Estimates for ideal, clean interfaces

When a film of hexagonal scandium diboride (0001) on cubic cadmium telluride (111)B is calculated with surrogate r²SCAN+rVV10 (remark: this method failed a lab check: work of separation), the W_sep is 2.22 J/m2.
When Pnnm CuSe2(010) on Fm-3m CaO(100) is calculated with surrogate r²SCAN+rVV10 (remark: this method failed a lab check: work of separation), the W_sep is 0.41 J/m2.
We ran surrogate r²SCAN+rVV10 on Fm-3m NaI(100) on Pnma YCuS2(100) and found that its W_sep is 0.29 J/m2.
When the Hf-terminated strontium hafnate (101)/calcium(001) interface is calculated with surrogate r²SCAN+rVV10 (remark: this method failed a lab check: a work of adhesion's change between two substrates), the W_sep is 1.15 J/m2.
When the zirconium monosilicide (210)/nickel(111) interface is calculated with surrogate r²SCAN+rVV10 (remark: this method has passed no lab check, and failed one on pairs that react), the W_sep is 3.85 J/m2.
We ran surrogate r²SCAN+rVV10 on a film of L12 ThRh3(110) on body-centered cubic lithium(100) and found that its W_sep is 2.77 J/m2.
We ran surrogate r²SCAN+rVV10 on R-3m CuCrO2(01-12) on Ima2 Ba2In2O5(100) and found that its W_sep is 1.76 J/m2.
We ran surrogate r²SCAN+rVV10 on a film of orthorhombic copper diselenide (001) on orthorhombic AgCu2PS4(010) (remark: this method failed a lab check: work of separation) and found that its W_sep is 0.6 J/m2.